Machine-learning estimates, not calculations

Compound  Method  Remark  Result
Na(110) on WSi2(101) (molybdenum disilicide structure)  ML-r2SCAN+rVV10  this method has passed no lab check, and failed one on pairs that react  interface separation energy 1.6 J/m2
MgAg(111) (Pm-3m) deposited on PtSn(10-10) (P63/mmc)  ML-r2SCAN+rVV10  -  work of separation per unit area 2.1 J/m2
YAg(100) (Pm-3m) deposited on NdPt2(110) (Fd-3m)  ML-r2SCAN+rVV10  -  work of separation per unit area 3.6 J/m2
PtSn(10-10) (P63/mmc) deposited on Zr3Al3C5(0001) (P63/mmc)  ML-r2SCAN+rVV10  -  work of separation per unit area 2.1 J/m2
MnAl(201) (P4/mmm) deposited on Na2PtO2(010) (Immm)  ML-r2SCAN+rVV10  this method failed a lab check: work of separation  work of separation per unit area 1.3 J/m2
R3m RbIO3(11-20) on F-43m CdTe(110)  ML-r2SCAN+rVV10  -  work of separation per unit area 0.5 J/m2
Pm-3n V3Si(110) on I-43m Pd16S7(110)  ML-r2SCAN+rVV10  -  work of separation per unit area 4.6 J/m2
CoGa(110) (Pm-3m) deposited on ZnGeAs2(110) (I-42d)  ML-r2SCAN+rVV10  this method failed a lab check: work of separation  work of separation per unit area 1.7 J/m2
TiSi2(001) (Fddd) deposited on TaB(001) (Cmcm)  ML-r2SCAN+rVV10  -  work of separation per unit area 4.6 J/m2
Ag2F(01-11) (P-3m1) deposited on Mo(100) (Im-3m)  ML-r2SCAN+rVV10  -  work of separation per unit area 3 J/m2
NaErS2(10-14) (R-3m) deposited on InP(110) (F-43m)  ML-r2SCAN+rVV10  -  work of separation per unit area 0.6 J/m2
ReB2(10−10) (rhenium diboride structure)–TiAl(101) interface  ML-r2SCAN+rVV10  this method has passed no lab check, and failed one on pairs that react  interface separation energy 5.3 J/m2
Nb2C(100) (Pnma) deposited on Ni2B(101) (I4/mcm)  ML-r2SCAN+rVV10  -  work of separation per unit area 4.3 J/m2
MoO2(10-1) (P21/c) deposited on SiTe2(0001) (P-3m1)  ML-r2SCAN+rVV10  -  work of separation per unit area 0.3 J/m2
P63/mmc Zr3Al3C5(0001) on R-3 CaPdF6(01-12)  ML-r2SCAN+rVV10  this method failed a lab check: work of separation  work of separation per unit area 5.4 J/m2
SnF4(001) (I4/mmm) deposited on MnO2(100) (P42/mnm)  ML-r2SCAN+rVV10  -  work of separation per unit area 0.8 J/m2
TbHg(111) (Pm-3m) deposited on ZnTe(111)A (F-43m)  ML-r2SCAN+rVV10  this method failed a lab check: work of separation  work of separation per unit area 1.8 J/m2
SrO(100) (Fm-3m) deposited on LaAlO3(10-14) (R-3c)  ML-r2SCAN+rVV10  -  work of separation per unit area 0.9 J/m2
Pm-3m NbRh3(100) on Pnma MoO3(100)  ML-r2SCAN+rVV10  this method failed a lab check: work of separation  work of separation per unit area 2.2 J/m2
ScSi(010) (Cmcm) deposited on LiTl(100) (Pm-3m)  ML-r2SCAN+rVV10  -  work of separation per unit area 1.4 J/m2
Co2MnSi(111) (Fm-3m) deposited on PbTe(111) (Fm-3m)  ML-r2SCAN+rVV10  this method failed a lab check: work of separation  work of separation per unit area 1.9 J/m2
La10Si8O3(10-10) (P6/mmm) deposited on TbZn(100) (Pm-3m)  ML-r2SCAN+rVV10  -  work of separation per unit area 2.1 J/m2
HfIr3(100) (Pm-3m) deposited on Li2S(110) (Fm-3m)  ML-r2SCAN+rVV10  this method failed a lab check: work of separation  work of separation per unit area 1.8 J/m2
Ti-terminated Ti2GaC(0001) (211 MAX structure)–Ir(001) interface  ML-r2SCAN+rVV10  this method has passed no lab check, and failed one on pairs that react  interface separation energy 6.9 J/m2